Surrogate-model predictions

| crystal | functional | W_sep [J/m2] |
|---|---|---|
| Fm-3m HfN(100) on P6422 TaSi2(10-10) | ML-predicted r2SCAN+rVV10 | 2.8 |